ML-PBE0 gives LiAg$_7$Au$_8$F$_{32}$ (I422) an estimated E$_{gap}$ of 3.80 eV. ML-hybrid DFT (HSE06) gives BeN$_4$O$_4$·4H$_2$O (Cmcm) an estimated E$_{gap}$ of 4.72 eV. ML-HSE06+D3 predicts that Rb$_2$PdCl$_4$F$_2$ (I4/mmm) has an estimated E$_{gap}$ of 2.40 eV. ML-hybrid DFT (HSE06) predicts that YAlFe2N2O2F12 (P21) has an estimated E$_{gap}$ of 3.50 eV.